# Properties predicted by machine learning for known or invented materials (not simulated directly)

Co/Si(100) Schottky junction, with Sn segregated at the interface | ML-DFT (r2SCAN) | interface energy: 0.96 J/m²